Estimates, from a fitted model

ML-estimated ε_0
K2MgTiO4 | 8.5
SrTiGe3S9 | 13.7
NdLi3Sb2 | 20.4
CeBi3As3ClO13 | 24.0
Mg2SmNbO6 | 19.4
BaO9Pb3Zr | 22.7
GdVSiO6 | 13.6
DyLu3B4O12 | 11.1
Al4As7Ga3 | 11.4
I2Mo2O11 (R-3m, #166) | 19.1
LiYSe2O6 (P21/c) | 8.7
Sr0.06Ba0.94As3 | 17.5
Ti6N4Cl2O5 | 20.3
Sm2SnO5 | 15.7
PtSiS4 | 10.0
Sr2NdNbO6 | 30.7